Predictions of a model fitted to DFT for real and hypothetical materials:

We ran ML-r²SCAN+rVV10 on Co2SnSi2 [I4/mmm] and found that its formation energy per atom is -0.16 eV/atom.
When tetragonal NbRu (111) on top of cubic calcium sulfide (100) is calculated with ML-r²SCAN+rVV10 with HSE06 band edges (remark: this method failed a lab check), the ΦBn is 0.60 eV.
We ran ML-r²SCAN+rVV10 with HSE06 band edges on orthorhombic dimolybdenum carbide (010) on top of tetragonal magnesium fluoride (110) (remark: this method failed a lab check) and found that its ΦBn is 2.64 eV.
When the (112) surface of Ti2Nb3Zn [Cmcm] is calculated with ML-r2SCAN, the surface energy γ is 2.09 J/m².
We ran ML-r²SCAN+rVV10 on I4/mcm Ta5Ge3(101) on Pnma SrCaSi(001) (remark: this method failed a lab check) and found that its work of separation is 2.04 J/m².
We ran ML-r²SCAN and r²SCAN+rVV10 on Sr2ZnBi2 [Cmc2_1] and found that its optical dielectric constant is 13.4.
We ran ML-DD-r²SCANH on MgTi(VO4)2 [C2/m] and found that its predicted band-gap energy is 4.66 eV.
We ran ML-r²SCAN+rVV10 with HSE06 band edges on a tungsten (110) coating on indium tantalate (−111) and found that its ΦBn is 1.62 eV.
We ran ML-r²SCAN+rVV10 on C2H8Cl2CoN4O2 [Cc] and found that its hole mass is 13.8 m_0.
We ran ML-r²SCAN and r²SCAN+rVV10 on Ag2HgI3Br [Cm] and found that its optical dielectric constant is 5.14.
We ran ML-r2SCAN on a dilute Se solute in Ag [Fm-3m] and found that its dissolution energy from the elemental solute is 0.14 eV.
We ran ML-r2SCAN on the (112) surface of Ca4Ta12GaSn3Bi2 [Pmmm] and found that its E_vac − EF is 3.57 eV.